Formula, Method, Remark, Work of separation [J/m²]
NdS₂ (011) covered by MgO (100), ML-r2SCAN+rVV10, this method failed a lab check, 0.44
hexagonal CdSe (112̄0) covered by RbLuSe₂ (101̄4), ML-r2SCAN+rVV10, this method failed a lab check, 0.51
HgI₂ (001) covered by CdO (100), ML-r2SCAN+rVV10, this method failed a lab check, 0.33
Ca₄Bi₂O (001) covered by Ba₃SnO (100), ML-r2SCAN+rVV10, this method failed a lab check, 0.85
Fd-3m YNi2(111) on P63mc CdS(10-10), ML-r2SCAN+rVV10, this method failed a lab check, 2.16
FeBO₃ (0001) covered by MoSe₂ (0001), ML-r2SCAN+rVV10, this method failed a lab check, 0.33
GaSe (0001) [P6₃/mmc] covered by AgInO₂ (112̄0), ML-r2SCAN+rVV10, this method failed a lab check, 0.43
AgCl (110) covered by NbGa₃ (101), ML-r2SCAN+rVV10, this method failed a lab check, 1.59
Fm-3m Na2O(110) on F-43m AlSb(100), ML-r2SCAN+rVV10, this method failed a lab check, 1.50
RuS₂ (100) covered by LuNbO₄ (010), ML-r2SCAN+rVV10, this method failed a lab check, 1.12
monoclinic BiTaO₄ (111̄) covered by LiO (0001), ML-r2SCAN+rVV10, this method failed a lab check, 1.14
Pnma YCrO3(100) on P21/m TiS3(10-1), ML-r2SCAN+rVV10, this method failed a lab check, 0.86
ZnCO₃ (101̄4) covered by Sn (110), ML-r2SCAN+rVV10, this method failed a lab check, 0.39
PtSb (101̄0) covered by Pt (110), ML-r2SCAN+rVV10, this method failed a lab check, 2.85
ZrSe₃ (101) covered by bcc W (100), ML-r2SCAN+rVV10, this method failed a lab check, 3.36
InGaN₂ (010) [wurtzite (10-10)] covered by K₂PdCl₆ (100), ML-r2SCAN+rVV10, this method failed a lab check, 0.47